orthorhombic Ag1 As1 Ca2 S4 in Fmm2 was studied in ML-hybrid DFT (HSE06), where its refractive index n equals 2.54.